Q: What does ML-r²SCAN give for Hf3Ge2S8 [C2/m]?
A: The hole mass is 0.71 m₀.